According to ML-r²SCAN+rVV10, amorphous 26.7Ga₂O₃·26Ta₂O₅·47.3HfO₂ (remark: a learned potential made the glass) has an elastic modulus (E) of 110 GPa.
According to ML-r²SCAN+rVV10, amorphous Ni37Y32Si31 oxide (remark: a learned potential made the glass) has an elastic modulus (E) of 96 GPa.
According to ML-r²SCAN+rVV10, amorphous Al82Ni18 oxynitride with 16% N (remark: a learned potential made the glass) has an elastic modulus (E) of 163 GPa.
According to ML-r²SCAN+rVV10, a-(HfO₂)₀.₆₃(TeO₂)₀.₁₆(ZrO₂)₀.₁₁(SiO₂)₀.₁ (remark: a learned potential made the glass) has an elastic modulus (E) of 111 GPa.
At the ML-r²SCAN+rVV10 level, amorphous Zn69Ba31 oxynitride with 55% N (remark: a learned potential made the glass) shows an elastic modulus (E) of 57 GPa.
According to ML-r²SCAN+rVV10, a-B₀.₇₁Si₀.₂₉O₁.₀₉₇N₀.₃₆₆ (remark: a learned potential made the glass) has an elastic modulus (E) of 57 GPa.
According to ML-r²SCAN+rVV10, a-Si₆₆C₂₀O₆H₈ (ρ = 2.493 g/cm³) (remark: a learned potential made the glass) has an elastic modulus (E) of 147 GPa.
At the ML-r²SCAN level, Ti₇₇Co₁₀B₇C₆ amorphous alloy (remark: a learned potential made the glass; the modulus is about 15% above a fully relaxed glass's) shows an elastic modulus (E) of 111 GPa.
According to ML-r²SCAN+rVV10, amorphous 83.7TiO₂·10.5Bi₂O₃·5.8Nb₂O₅ (remark: a learned potential made the glass) has an elastic modulus (E) of 102 GPa.
At the ML-r²SCAN+rVV10 level, a-Si₃₃B₅₁H₁₆ (at.%, ρ = 2.037 g/cm³) (remark: a learned potential made the glass) shows an elastic modulus (E) of 120 GPa.
According to ML-r²SCAN+rVV10, amorphous Ni73Si20Sr7 oxide (remark: a learned potential made the glass) has an elastic modulus (E) of 88 GPa.
According to ML-r²SCAN+rVV10, a-Lu₂₀Ge₁₃Te₂₈Se₃₉ (remark: a learned potential made the glass) has an elastic modulus (E) of 27.1 GPa.
At the ML-r²SCAN+rVV10 level, a-Ge₆Sb₄₄Se₁₂S₃₈ (remark: a learned potential made the glass) shows an elastic modulus (E) of 21.7 GPa.
According to ML-r²SCAN+rVV10, amorphous Hf84Si16 oxynitride with 87% N (remark: a learned potential made the glass) has an elastic modulus (E) of 178 GPa.
According to ML-r²SCAN, amorphous Co63Hf26Fe11 (remark: a learned potential made the glass; the modulus is about 15% above a fully relaxed glass's) has an elastic modulus (E) of 139 GPa.
According to ML-r²SCAN, Zr₇₀Sc₁₅B₁₅ amorphous alloy (remark: a learned potential made the glass; the modulus is about 15% above a fully relaxed glass's) has an elastic modulus (E) of 74 GPa.
At the ML-r²SCAN+rVV10 level, amorphous Ga53Zn30In17 oxide (remark: a learned potential made the glass) shows an elastic modulus (E) of 105 GPa.
According to ML-r²SCAN+rVV10, a-(HfO₂)₀.₄₇(TiO₂)₀.₄₄(ZrO₂)₀.₀₉ (remark: a learned potential made the glass) has an elastic modulus (E) of 137 GPa.
According to ML-r²SCAN+rVV10, amorphous 82.4WO₃·15.3La₂O₃·2.4Bi₂O₃ (remark: a learned potential made the glass) has an elastic modulus (E) of 40.7 GPa.
At the ML-r²SCAN+rVV10 level, a-Sn₃₄Sb₃₉Se₂₇ (remark: a learned potential made the glass) shows an elastic modulus (E) of 31.3 GPa.
According to ML-r²SCAN+rVV10, amorphous Sb4S60Te36 (remark: a learned potential made the glass) has an elastic modulus (E) of 15.2 GPa.
According to ML-r²SCAN, a-W₃₁Ti₂₈Ta₂₈N₁₃ (remark: a learned potential made the glass; the modulus is about 15% above a fully relaxed glass's) has an elastic modulus (E) of 174 GPa.
According to ML-r²SCAN+rVV10, amorphous 71.8HfO₂·18.6Sc₂O₃·9.6Lu₂O₃ (remark: a learned potential made the glass) has an elastic modulus (E) of 141 GPa.
At the ML-r²SCAN+rVV10 level, a-Si₆B₃₇C₂₇N₃₀ (at.%, ρ = 2.803 g/cm³) (remark: a learned potential made the glass) shows an elastic modulus (E) of 355 GPa.